| Formula | Symmetry | Functional | K0 [GPa] |
|---|---|---|---|
| Tl₂Be₃O₄ | P4̄m2 | ML-r²SCAN+rVV10 | 81 |